Estimates, from a fitted model

Columns: ML-estimated band-gap energy [eV]; ML-estimated shear modulus [GPa]; ML-estimated total thermal conductivity [W/(m K)]; ML-estimated nanoindentation hardness [GPa]
Y2Se0.95S0.05O2 | 3.68, 63, 6.4, 5.9
Fddd K2TaAgSe4 | 2.27, 7.1, 0.72, 0.97
AgMg3As2Cl3 | 2.10, 19, 1.16, 1.82
La4C4Cl5 | 1.91, 21, 8.0, 2.51
Sr2Ni0.48Zn0.52TeO6 | 3.82, 50, 2.00, 7.0
Cs3Eu4Cu2GeS10 | 1.55, 19, 0.98, 2.04
NaCr2NbO6 | 2.19, 100, 3.11, 12.6
Hf0.99Cu0.01S2 | 2.00, 27, 7.4, 2.69